Machine-learning estimates, not calculations

compound	method	remark	result
orthorhombic Ti6Ge5(010) on top of cubic silver(100)	surrogate r2SCAN+rVV10	-	interface separation energy 2 J/m2
cubic gold(110) on top of tetragonal tantalum dioxide (100)	surrogate r2SCAN+rVV10	-	interface separation energy 0.9 J/m2
cubic iron(110) on top of tetragonal yttrium disilicide (001)	surrogate r2SCAN+rVV10	-	interface separation energy 3.5 J/m2
cubic gold(111) on top of cubic barium oxide (100)	surrogate r2SCAN+rVV10	this method failed a lab check: work of separation	interface separation energy 0.7 J/m2
orthorhombic Sr2GeSe4(010) on top of orthorhombic rhodium(III) oxide (010)	surrogate r2SCAN+rVV10	-	interface separation energy 1.2 J/m2
tungsten(100) [Pm-3n] on top of cubic germanium(100)	surrogate r2SCAN+rVV10	this method failed a lab check: work of separation	interface separation energy 3.4 J/m2
R-3m PtTe(0001) on P63/m Nb3S4(10-10)	surrogate r2SCAN+rVV10	-	interface separation energy 1.2 J/m2
silica(101) [I-42d] on top of rhombohedral zinc metatitanate (0001)	surrogate r2SCAN+rVV10	-	interface separation energy 1.7 J/m2
tantalum nitride (10-11) [P-6m2] on top of cubic thallium bromide (110)	surrogate r2SCAN+rVV10	this method failed a lab check: work of separation	interface separation energy 1.7 J/m2
orthorhombic Cu3Sn(100) on top of orthorhombic SrNbO3(010)	surrogate r2SCAN+rVV10	-	interface separation energy 1.3 J/m2
cubic Ti3AlN(100) on top of tetragonal diiron boride (001)	surrogate r2SCAN+rVV10	-	interface separation energy 4.4 J/m2
Immm Rb2PtS2(011) on P63mc ZnS(10-10) [4H polytype]	surrogate r2SCAN+rVV10	-	interface separation energy 0.6 J/m2
Ta-ended tantalum diboride (0001) (aluminium diboride structure) covered by osmium(0001)	surrogate r2SCAN+rVV10	this method has passed no lab check, and failed one on pairs that react	work of interfacial separation per unit area 6.1 J/m2
hexagonal yttrium disilicide (11-20) on top of cubic MgAg(111)	surrogate r2SCAN+rVV10	-	interface separation energy 1.6 J/m2
cubic LiTl(111) on top of cubic yttrium dihydride (111)	surrogate r2SCAN+rVV10	-	interface separation energy 1.1 J/m2
tetragonal FeNi(101) on top of cubic iridium(100)	surrogate r2SCAN+rVV10	-	interface separation energy 5.5 J/m2